ML-r²SCAN+rVV10 gives Cs and Sn on each other's sites in SnCs$_8$Sb$_4$ (Fd$\bar{3}$m, #227) (charge: 0) an energy to exchange two nearby atoms of 2.0 eV.

ML-r²SCAN gives U and Mg on each other's sites in Mg$_{23}$U$_6$P (Fm$\bar{3}$m, #225) (charge: 0) an energy to exchange two nearby atoms of 1.2 eV.

ML-r²SCAN gives F and O on each other's sites in LaOF (P2$_1$/c, #14) (charge: 0) an energy to exchange two nearby atoms of 0.5 eV.

ML-r²SCAN+rVV10 predicts that S and Hf on each other's sites in Hf$_2$BiCsS$_6$ (C2/m, #12) (charge: 0) has an energy to exchange two nearby atoms of 5.2 eV.

ML-r²SCAN predicts that W and Be on each other's sites in W$_6$BeO$_{12}$ (R$\bar{3}$, #148) (charge: 0) has an energy to exchange two nearby atoms of 3.3 eV.

ML-r²SCAN gives Zn and Bi on each other's sites in Bi2ZnPtO6 (P21/c) (charge: 0) an energy to exchange two nearby atoms of 1.7 eV.

ML-r²SCAN predicts that La and Nb on each other's sites in Nb$_2$Mn$_2$La$_2$N$_7$ (P6$_3$/mmc, #194) (charge: 0) has an energy to exchange two nearby atoms of 3.8 eV.

ML-r²SCAN gives Ga and Mg on each other's sites in Ga$_4$NiMg (Pmma, #51) (charge: 0) an energy to exchange two nearby atoms of 0.6 eV.

ML-r²SCAN gives W and Mo on each other's sites in ordered CuW$_{0.5}$Mo$_{0.5}$O$_4$ (Pmmm, #47) (charge: 0) an energy to exchange two nearby atoms of 0.0 eV.

ML-r²SCAN predicts that N and P on each other's sites in wurtzite-derived Mg$_2$PN$_3$ (charge: 0) has an energy to exchange two nearby atoms of 9.6 eV.

ML-r²SCAN predicts that Ag and Al on each other's sites in YAgAl (P-62m) (charge: 0) has an energy to exchange two nearby atoms of 0.4 eV.

ML-r²SCAN predicts that As and Te on each other's sites in TeAs (Fm$\bar{3}$m, #225) (charge: 0) has an energy to exchange two nearby atoms of 0.1 eV.

ML-r²SCAN+U gives Ni and Si on each other's sites in NiSiO3 (C2/c) (charge: 0) an energy to exchange two nearby atoms of 2.8 eV.

ML-r²SCAN gives C and Co on each other's sites in Ta4C3Co (Pm-3m) (charge: 0) an energy to exchange two nearby atoms of 5.5 eV.

ML-r²SCAN+rVV10 predicts that Pd and Te on each other's sites in Pd2Te3 (R-3m) (charge: 0) has an energy to exchange two nearby atoms of 1.9 eV.

ML-r²SCAN+rVV10 gives Ba and Hf on each other's sites in HfBaAs$_2$ (P6$_3$/mmc, #194) (charge: 0) an energy to exchange two nearby atoms of 3.6 eV.

ML-r²SCAN predicts that Sc and Si on each other's sites in Sc$_5$Si$_3$ (I4/mcm, #140) (charge: 0) has an energy to exchange two nearby atoms of 3.6 eV.

ML-r²SCAN gives Bi and O on each other's sites in Bi$_3$O$_8$ (R$\bar{3}$, #148) (charge: 0) an energy to exchange two nearby atoms of 3.5 eV.

ML-r²SCAN gives Hf and B on each other's sites in Fe$_2$GaHf$_2$B$_3$ (R3m, #160) (charge: 0) an energy to exchange two nearby atoms of 4.9 eV.

ML-r²SCAN predicts that Ru and N on each other's sites in RuCr$_3$N (Pm$\bar{3}$m, #221) (charge: 0) has an energy to exchange two nearby atoms of 3.9 eV.

ML-r²SCAN+rVV10 gives Te and Tl on each other's sites in In$_3$TlTe$_3$ (Pnnm, #58) (charge: 0) an energy to exchange two nearby atoms of 1.7 eV.

ML-r²SCAN+rVV10 gives Rb and Te on each other's sites in Rb$_2$Te$_3$ (Cmc2$_1$, #36) (charge: 0) an energy to exchange two nearby atoms of 1.9 eV.

ML-r²SCAN+rVV10 predicts that Pr and Hf on each other's sites in HfPr$_3$Sb$_5$ (P6$_3$/mcm, #193) (charge: 0) has an energy to exchange two nearby atoms of 2.5 eV.

ML-r²SCAN gives Pd and Te on each other's sites in IrPd$_5$Te$_{12}$ (C2/m, #12) (charge: 0) an energy to exchange two nearby atoms of 1.8 eV.